Machine-learning estimates, not calculations

Q: What does ML-estimated HSE give for a substitutional Be impurity at the Hf site adjacent to a Li interstitial in monoclinic hafnium oxide (P2_1/c)?
A: The complex binding energy for E_F at the CBM (> 0 is attractive) is 1.27 eV.